- Mg$_5$ZnO$_6$(111) (C2/m), from the bulk band edges: ML-r2SCAN VBM depth below vacuum 5.14 eV